# Machine-learning estimates (not simulated directly)

- orthorhombic cadmium beryllium oxide CdBeO₂ (Pna2₁): ML-r²SCAN elastic shear modulus 60 GPa
- trigonal sodium iridium silicide NaIr₂Si₂ (P3̄m1): ML-r²SCAN elastic shear modulus 43.1 GPa
- tetragonal lead calcium molybdenum oxide PbCa₇Mo₁₆O₃₂ (I4̄2m): ML-r2SCAN+U elastic shear modulus 34.8 GPa
- orthorhombic scandium manganese iron germanide Sc₄Mn₃Fe₂Ge₆ (Pmmn): ML-r²SCAN elastic shear modulus 66 GPa